Values estimated by a neural network for possibly hypothetical materials (not first-principles results):

Compound & Symmetry & Functional & Refractive index n (λ → ∞) \\
\hline
trigonal K₆MgCdGe₄Cl₁₈ & P3̄1m & ML-r2SCAN+rVV10 shifted to the HSE06 gap & 1.91 \\
hexagonal Cu₃Ga₂AlO₆ & P6₃/mcm & ML-r2SCAN+U shifted to the HSE06 gap & 2.14 \\
triclinic C₁₀H₁₀N₄ & P1̄ & ML-r2SCAN+rVV10 shifted to the HSE06 gap & 1.84 \\
trigonal Sr₂(BO₃)Cl & P3̄m1 & ML-r2SCAN shifted to the HSE06 gap & 1.67 \\
tetragonal K₂NbBr₅Cl & I4mm & ML-r2SCAN+rVV10 shifted to the HSE06 gap & 1.96 \\
orthorhombic CaPdF₆ & Fdd2 & ML-r2SCAN shifted to the HSE06 gap & 1.64 \\
monoclinic Si₁₇SnRh₂S₃₄ & P2₁ & ML-r2SCAN shifted to the HSE06 gap & 2.34 \\
rhombohedral ZnSiF₆ (zinc hexafluorosilicate) & R3̄ & ML-r2SCAN shifted to the HSE06 gap & 1.417 \\